Surrogate-model predictions

- diamond cubic Si, single Sc atom replacing Si directly beside one Ga atom in place of a host Si atom: surrogate HSE06 complex binding energy for total charge 0 1.18 eV
- 4H-SiC, Bi on Si's site next to N on C's site: estimated HSE06 binding energy evaluated at mid-gap -0.34 eV
- polar orthorhombic HfO2, complex of one Na atom in an interstitial position and an interstitial O atom at nearest-neighbour separation: estimated HSE06 (remark: shallow levels aren't counted) +1/-1 level relative to the VBM 2.07 eV
- θ-Al2O3, substitutional Ge on the Al site as a nearest neighbour of Mg substituting for Al: ML-HSE06 defect-pair binding energy for Ge_Al(+1) + Mg_Al(-1) → Ge_Al–Mg_Al(0) 0.6 eV